# Predictions of a model fitted to DFT for possibly hypothetical materials

When the (011) surface of Ba3V2H2O5 in Immm (from the bulk band edges) is calculated with ML-DFT-r2SCAN, the ionisation energy is 2.04 eV.

We ran ML-DFT-HSE06 on the (001) surface of Tl3IClF in P21/m (from the bulk band edges) and found that its ionisation energy is 5.91 eV.

We ran ML-DFT-r2SCAN on a (1-11) slab of Cs7BaB3Pb7O16 in P-1, No. 2 (from the bulk band edges) and found that its ionisation energy is 3.79 eV.

We ran ML-DFT-r2SCAN on a (010) slab of WBi2O6 in C2/m, No. 12 (from the bulk band edges) and found that its ionisation energy is 6.62 eV.

When the (001) surface of Gd2Te4O11 in C2/c (from the bulk band edges) is calculated with ML-DFT-HSE06, the ionisation energy is 6.22 eV.

When the (100) surface of YTa3O9 in Pnma (from the bulk band edges) is calculated with ML-DFT-r2SCAN, the ionisation energy is 7.22 eV.

When a (01-11) slab of Ag2SrCaP2 in P-3m1, No. 164 (from the bulk band edges) is calculated with ML-r²SCAN+rVV10, the ionisation energy is 2.79 eV.

We ran ML-DFT-r2SCAN on a (110) slab of InCdHgNaTe4 in I-4, No. 82 (from the bulk band edges) and found that its ionisation energy is 5.39 eV.

When a (110) slab of TiMnF6 in Fm-3m, No. 225 (from the bulk band edges) is calculated with ML-DFT-HSE06, the ionisation energy is 8.47 eV.

We ran ML-r²SCAN+U on the (510) surface of V(BF4)2 in C2/c (from the bulk band edges) and found that its ionisation energy is 6.82 eV.

When the (110) surface of SrPr2Sc2O7 in I4/mmm (from the bulk band edges) is calculated with ML-DFT-HSE06 (remark: 4f levels left out), the ionisation energy is 6.29 eV.

We ran ML-r²SCAN+U on the (010) surface of MnGeO3 in C2/c (from the bulk band edges) and found that its ionisation energy is 5.70 eV.

When a (10-11) slab of SrBa2Sb2 in P-3m1, No. 164 (from the bulk band edges) is calculated with ML-DFT-HSE06, the ionisation energy is 2.93 eV.

We ran ML-DFT-HSE06 on a (001) slab of Cd3B2O6 in Pnnm, No. 58 (from the bulk band edges) and found that its ionisation energy is 6.16 eV.

When a (112) slab of In2MgF4 in I4/mmm, No. 139 (from the bulk band edges) is calculated with ML-DFT-HSE06, the ionisation energy is 5.45 eV.

We ran ML-DFT-HSE06 on a (10-12) slab of MgI2 in P-3m1, No. 164 (from the bulk band edges) and found that its ionisation energy is 7.00 eV.

We ran ML-r²SCAN+U on the (10-1) surface of Li3CrV2O6 in C2/m (from the bulk band edges) and found that its ionisation energy is 3.58 eV.

When a (0001) slab of CoBiTeO6 in P-31c, No. 163 (from the bulk band edges) is calculated with ML-r²SCAN+U, the ionisation energy is 5.24 eV.

When the (111) surface of Th3ZrO8 in Pm-3m (from the bulk band edges) is calculated with ML-DFT-r2SCAN, the ionisation energy is 6.33 eV.

When the (11-1) surface of Sr(SH)F in P21/c (from the bulk band edges) is calculated with ML-r²SCAN+rVV10, the ionisation energy is 5.42 eV.

When a (0001) slab of SrB2Te4 in R-3c, No. 167 (from the bulk band edges) is calculated with ML-DFT-HSE06, the ionisation energy is 5.90 eV.

When a (01-1) slab of LaY3O7 in P-1, No. 2 (from the bulk band edges) is calculated with ML-DFT-r2SCAN, the ionisation energy is 5.70 eV.

We ran ML-DFT-r2SCAN on a (001) slab of GaRa2BaO4F in I4/mcm, No. 140 (from the bulk band edges) and found that its ionisation energy is 3.29 eV.

We ran ML-DFT-r2SCAN on a (10-1) slab of Bi2BaO4 in C2/m, No. 12 (from the bulk band edges) and found that its ionisation energy is 4.93 eV.